ML-DFT-r2SCAN gives the (0001) facet of SrPd<sub>4</sub>Ga<sub>2</sub>Al (space group R-3m, no. 166) a surface formation energy of 1.0 J m-2.

ML-DFT-PBEsol predicts that the (201) facet of Te<sub>2</sub>AgGa<sub>2</sub> (space group P4/mbm, no. 127) has a WF of 4.5 eV.

ML-DFT-r2SCAN gives Au2ZnIr4P3 (space group P-4m2) a K<sub>0</sub> of 211 GPa.

ML-DFT-r2SCAN predicts that Sc<sub>4</sub>FeTe<sub>12</sub> (space group Im-3m, no. 229) has an elastic shear modulus of 19 GPa.

ML-DFT-r2SCAN predicts that amorphous Ge<sub>29</sub>Si<sub>36</sub>Se<sub>35</sub> (remark: a learned potential made the glass) has a static dielectric constant ε<sub>0</sub> of 13.

ML-DFT-r2SCAN gives amorphous Si70Zr30 oxynitride with 40% N (remark: a learned potential made the glass) a static dielectric constant ε<sub>0</sub> of 11.

ML-r2SCAN+rVV10 predicts that bilayer CdAlGaS4 (remark: this method failed a lab check) has a work of separation of 0.28 J m-2.

ML-DFT-HSE06 gives CH<sub>3</sub>O<sub>3</sub>PSn (tin(II) methylphosphonate) (space group P2<sub>1</sub>/c, no. 14) a predicted energy gap of 5.0 eV.